At the ML-r²SCAN level, Ba3Ag4Al4 (C2/m, No. 12) shows an interband ε2 at 0.5 eV of 67. At the ML-r2SCAN+rVV10 level, W2ZrTe6 (C2/m, No. 12) shows an interband ε2 at 0.5 eV of 16. At the ML-r²SCAN level, TaPt8 (I4/mmm, No. 139) shows an interband ε2 at 0.5 eV of 76. According to ML-r²SCAN, Zr2CuAu3Al2 (P3m1, No. 156) has an interband ε2 at 0.5 eV of 28. According to ML-r²SCAN, Y5Co4NiMoRu3 (P4/mmm, No. 123) has an interband ε2 at 0.5 eV of 57. According to ML-r²SCAN, La2IrCu3 (Pmm2, No. 25) has an interband ε2 at 0.5 eV of 62. According to ML-r²SCAN, Ni2PdPt2 (C2/m, No. 12) has an interband ε2 at 0.5 eV of 116. At the ML-r²SCAN level, Y5In2Se (I4/mcm, No. 140) shows an interband ε2 at 0.5 eV of 50. According to ML-r2SCAN+rVV10, Y6Ge2PO3 (C2/m, No. 12) has an interband ε2 at 0.5 eV of 8. At the ML-r²SCAN level, VPd9In2 (P4/mmm) shows an interband ε2 at 0.5 eV of 63. According to ML-r²SCAN, Sr5Ca5Mg2Ga12 (Immm, No. 71) has an interband ε2 at 0.5 eV of 57. At the ML-r²SCAN level, Nb3MgB2 (P6_3/mmc, No. 194) shows an interband ε2 at 0.5 eV of 46.